monoclinic Ac₄NiAs₃Se₂ (Cm)
functional: ML-GGA-PBEsol
room-temperature resistivity: 92 μΩ-cm

tetragonal ZrTaN₂ (P4/mmm)
functional: ML-PBEsol with spin–orbit coupling
room-temperature resistivity: 16 μΩ-cm

Y5Pd2Al3 (Cmcm)
functional: ML-r²SCAN
room-temperature resistivity: 137 μΩ-cm

trigonal Zr₃NbAl₂ (P3̄m1)
functional: ML-GGA-PBEsol
room-temperature resistivity: 67 μΩ-cm

cubic CuCdCr₄S₈ (F4̄3m)
functional: ML-r²SCAN
room-temperature resistivity: 99 μΩ-cm

rhombohedral LiBa₂Zn (R3m)
functional: ML-GGA-PBEsol
room-temperature resistivity: 74 μΩ-cm

ZnIrAsO6 (P-31c)
functional: ML-r²SCAN
room-temperature resistivity: 88 μΩ-cm

cubic Li₂CuGa (F4̄3m)
functional: ML-r²SCAN
room-temperature resistivity: 7 μΩ-cm

cubic PtBi₂ (Pa3̄)
functional: ML-r²SCAN
room-temperature resistivity: 29 μΩ-cm

NbMnGaC (P-3m1)
functional: ML-r²SCAN
room-temperature resistivity: 37 μΩ-cm

monoclinic Hf₂V₂C₃ (C2/m)
functional: ML-r²SCAN
room-temperature resistivity: 25 μΩ-cm

tetragonal TaPd₈ (I4/mmm)
functional: ML-GGA-PBEsol
room-temperature resistivity: 10 μΩ-cm